cubic TaIr<sub>3</sub> (110) on top of cubic PtP<sub>2</sub> (100), coincidence cell 3; ML-r2SCAN+rVV10 with HSE06 band edges (remark: this method failed a lab check); barrier height Φ<sub>Bn</sub>: 1.0 eV